Machine-learning estimates, not calculations

## TaN(10-11) (P-6m2)/CaNb2O6(100)
ML-r2SCAN+rVV10 results
remark: this method failed a lab check: work of separation
separation work: 2.5 J m⁻²